Learned estimates of DFT results for known or invented materials (not first-principles results).

crystal, symmetry, theory, unscreened Drude plasma energy [eV]
CaNiRh2B, P4/mmm, ML-r²SCAN, 3.50
Ir1 P4 Pt1 Y2, "Amm2, No. 38", ML-r²SCAN, 3.78
B2 Bi1 O6 Sr1, "C2/c, No. 15", ML-r²SCAN, 1.59
Al3 Ru4 Zr1, "P4/mmm, No. 123", ML-r²SCAN, 5.28